Predictions of a model fitted to DFT for possibly hypothetical materials

Q: What does ML-r2SCAN give for the (10-1) surface of K5Y2Si4O13F (P21/m)?
A: The valence band maximum below the vacuum level is 4.56 eV.

Q: What does ML-r²SCAN and r²SCAN+rVV10 give for orthorhombic CdAlSbS (Pmn2₁)?
A: The electronic contribution to the dielectric constant is 7.73.

Q: What does ML-r²SCAN+rVV10 with HSE06 band edges give for Te_{Sb} in monoclinic KSb (P2₁/c) (remark: further charges may be stable)?
A: The (0/+) CTL above the VBM is 0.61 eV.

Q: What does ML-r2SCAN give for tetragonal Rb₅Gd₄Si₄O₁₆F (I4̄)?
A: The mh is 14.5 m₀.

Task: estimate the ML-r2SCAN result for lanthanum iron garnet (La₃Fe₅O₁₂).
Answer: modulus of rigidity 65 GPa

Q: What does ML-r2SCAN give for MoNi₃/AlGaAs₂(001)?
A: The interfacial energy γ is 0.94 J/m2.

Task: estimate the ML-r2SCAN result for Y2Lu3Ag5S10 (P-3m1) (at 300 K).
Answer: lattice thermal conductivity without isotope scattering 0.74 W m-1 K-1

Q: What does ML-r²SCAN+rVV10 with HSE06 band edges give for Va_{O} in tetragonal BiCuOSe (P4/nmm) (growth conditions most conducive to defect formation) (remark: further charges may be stable)?
A: The defect formation enthalpy with the Fermi energy at midgap is 1.63 eV.

Task: estimate the ML-r²SCAN+rVV10 result for a-Ge₅₃Te₁₅Se₃₂ (remark: a learned potential made the glass).
Answer: formation energy E_f -0.03 eV/atom

Q: What does ML-r²SCAN+rVV10 give for I-42d CdSnP2(101) on P21/c MoO2(10-1), fit 2 (remark: this method failed a lab check)?
A: The work of separation (WoS) is 0.79 J/m2.

Q: What does ML-r2SCAN give for Ca4TeS3 (R3m)?
A: The high-frequency dielectric constant ε∞ (r2SCAN) is 3.55.

Q: What does ML-r²SCAN+rVV10 with HSE06 band edges give for C on S's site in BeAl2S4 (Fd-3m) (in the growth that favours it most) (remark: further charges may be stable)?
A: The defect formation enthalpy with the Fermi energy at midgap is 3.40 eV.

Task: estimate the ML-r2SCAN result for K in Co at 850 K.
Answer: grain boundary segregation free energy -1.85 eV

Q: What does ML-r2SCAN give for TiZn₂/β-Ga₂O₃(001)?
A: The interfacial energy γ is -0.80 J/m2.

Q: What does ML-r²SCAN+rVV10 give for the Pm3̄m PdCu₃(111)/P6₃/mmc PdTe(101̄0) interface (remark: this method failed a lab check)?
A: The work of separation (WoS) is 1.89 J/m2.

Task: estimate the ML-HSE06 result for Lu vacancy in Lu2O2Te (I4/mmm) (remark: further charges may be stable).
Answer: (-/0) CTL above the VBM 0.00 eV